Estimates, from a fitted model

Columns: ML-estimated shear modulus μ [GPa]; ML-estimated melting point [K]; ML-estimated highest phonon frequency [cm^-1]; ML-estimated formation enthalpy [eV/atom]
TiFeNi 67, 1453, 340, -0.34
titanium ruthenium chromium oxide (Ti$_{0.885}$Ru$_{0.0045}$Cr$_{0.1075}$O$_{0.0018}$) 41, 1544, 299, -0.01
Sr$_{2}$Mg$_{0.99}$Fe$_{0.01}$As$_{2}$H$_{4}$O$_{10}$ 39, 1138, 2143, -2.06
intermetallic Hf$_{4}$Al$_{7}$ 80, 1889, 399, -0.48
Sc6Bi4.5In0.5Te 35, 1910, 220, -0.91
CaV 16, 1221, 256, 0.17
intermetallic Ce$_{0.05}$Mn$_{0.95}$ 72, 1515, 334, -0.06
strontium gadolinium calcium oxide (Sr$_{5}$Gd$_{8}$Ca$_{4}$O$_{21}$) (I4/m) 63, 2323, 613, -3.51
intermetallic LuNiAu$_{5}$ (P4/mmm) 39, 1400, 208, -0.36
Si$_{0.99}$Pt$_{0.01}$C$_{1.017}$B$_{0.015}$ 180, 2581, 905, -0.32
Ti$_{3}$Si$_{0.95}$Ge$_{0.05}$C$_{2}$ (P6$_{3}$/mmc) 140, 2519, 679, -0.90
F$_{6}$Li$_{3}$Y 36, 1026, 535, -3.68
nickel boride (NiB$_{2}$) 120, 1679, 860, -0.15
TiB$_{1.67}$Sn$_{0.3}$ (P6/mmm) 170, 2719, 825, -0.89
Ba$_{2}$SO$_{4}$ 25, 1555, 1033, -2.71
Br$_{9}$Cd$_{2}$CoRb$_{2}$ 6.5, 686, 225, -1.24
Ba4Zr3P2O15 51, 2141, 1036, -3.43
Fe0.235Cr0.705O 63, 2011, 579, -1.94
SnGe$_{3}$Se$_{4}$ 16, 807, 215, -0.33
Fe$_{2.925}$Ca$_{0.081}$Mg$_{0.069}$Al$_{1.9}$Si$_{2.97}$Ti$_{0.03}$O$_{12}$ (Ia$\bar{3}$d) 90, 1734, 1022, -2.75
MgAs2 20, 1026, 313, -0.41
sodium vanadium oxide (Na$_{4}$V$_{2}$O$_{7}$) 24, 1012, 908, -2.34
F (P63/mmc) 3.5, 76.5, 1116, -0.22
NiH$_{4}$N$_{2}$O$_{8}$ (Pbca) 16, 513, 3378, -0.69